Predictions of a model fitted to DFT for known or invented materials (not simulated directly):

Calculations on an Ir$_3$Tl/amorphous Al$_2$O$_3$ gate stack with ML-r2SCAN (remark: a learned potential made the glass) yield an unrelaxed work of separation of 0.52 J/m^2. With ML-HSE06, we obtain for V$_4$SiTe$_4$ in #55 a predicted band gap E$_g$ of 0.17 eV. Calculations on Sn$_8$Ge$_{11}$W$_{12}$Se$_9$S$_{34}$ in #2 with ML-r2SCAN yield a m$_h$ of 1.16 m₀. With ML-r2SCAN, we obtain for titanium(IV) oxide(111) in #205 an ionisation energy of 7.64 eV. With ML-r2SCAN+rVV10, we obtain for Ba$_2$OBrF in #156 a m$_h$ of 9.1 m₀. With ML-r2SCAN, we obtain for Al$_2$RhGa in #194 a predicted band gap E$_g$ of 0.00 eV. With ML-r2SCAN+D3, we obtain for amorphous Ga$_{0.42}$Ge$_{0.12}$S$_{0.46}$ (remark: a learned potential made the glass) a formation energy of -0.54 eV atom⁻¹. Calculations on amorphous Y55Zn45 oxide with ML-r2SCAN (remark: a learned potential made the glass) yield a static dielectric constant of 16.6. With ML-r2SCAN+rVV10, we obtain for amorphous Si–C–N (35 at.% Si, 42 at.% C and 23 at.% N, ρ = 2.965 g/cm³) (remark: a learned potential made the glass) an elastic modulus of 292 GPa. With ML-r2SCAN+rVV10 with HSE06 band edges, we obtain for BaBr$_2$ (100) on TiO$_2$ (112) (I4$_1$/amd), lattice match 2 a hole barrier from the film into the substrate of 0.99 eV. With an ML model of the study of a defect (r2SCAN, against HSE06's band edges), we obtain for the F$_{i}$ defect in Cd$_2$CuAsO$_4$ in #1 (remark: further charges may be stable) a defect formation energy at mid-gap under the most favorable growth conditions of 0.64 eV. Calculations on HfCoPt$_2$ in #139 with ML-r2SCAN yield a G of 102 GPa.